Surrogate-model predictions (not simulated directly):

* Cd2GaMnTe4 [I-4], neutral Mn vacancy defect, Mn-rich: ML-r2SCAN+rVV10 defect formation energy 1.42 eV
* Mg2P2Sr3Te2 [R-3m], neutral Te vacancy defect, Te-rich: ML-r2SCAN+rVV10 defect formation energy 4.53 eV
* B8Fe20Ti9Zr3 [P-3m1], neutral B vacancy defect, B-rich: ML-DFT-r2SCAN defect formation energy 2.37 eV
* Cu3InN [Pm-3m], neutral N vacancy defect, N-rich: ML-DFT-r2SCAN defect formation energy 0.14 eV
* Sr4IrAl [F-43m], neutral Al vacancy, Al-rich: ML-DFT-r2SCAN defect formation energy 1.13 eV
* Cr2MnN3 [Cmce], neutral Mn vacancy defect, Mn-rich: ML-DFT-r2SCAN defect formation energy 2.44 eV
* Fe2GaY [Fm-3m], neutral Fe vacancy defect, Fe-rich: ML-DFT-r2SCAN defect formation energy -0.25 eV
* La2PdSi2Sn4 [P21/c], neutral Si vacancy defect, Si-rich: ML-DFT-r2SCAN defect formation energy 0.53 eV